Output of a DFT surrogate for materials that may not exist:

Formula, Symmetry, Functional, Hole polaron binding energy [meV]
triclinic Ge5O10As2, P-1, ML-DFT (r2SCAN), 246
Y3InS6, R3, ML-DFT (r2SCAN), 80
monoclinic Ti2NiZnO6, Cc, ML-r²SCAN+U, 257
trigonal SnBiSbO6, P-31c, ML-DFT (r2SCAN), 137
monoclinic InFeMg3N4, Pc, ML-DFT (r2SCAN), 112
hexagonal Zn2Ra2Sb2O, P6_3/mmc, ML-r²SCAN+rVV10 and r²SCAN, 13.9
monoclinic UAc2Rb3Te6, C2/m, ML-r²SCAN+rVV10 and r²SCAN, 69
Mg3VSe4, Pm-3m, ML-r²SCAN+rVV10 and r²SCAN, 71
monoclinic MnLiKCs4Te2S2, Pc, ML-r²SCAN+rVV10 and r²SCAN, 102
orthorhombic Tm2CaO4, Pnma, ML-DFT (r2SCAN), 322
triclinic CdZn2MgCa2As4, P-1, ML-r²SCAN+rVV10 and r²SCAN, 18.1
orthorhombic W7NbSe8S7N, Cmcm, ML-r²SCAN+rVV10 and r²SCAN, 0.87
Th7Mg3SnS7O12, Amm2, ML-DFT (r2SCAN), 151
orthorhombic Ti2Sr3O7, P222_1, ML-DFT (r2SCAN), 344
tetragonal AuBa8P5, I-4, ML-DFT (r2SCAN), 43
orthorhombic Fe2GeSe3S2, Pmna, ML-r²SCAN+rVV10 and r²SCAN, 13.2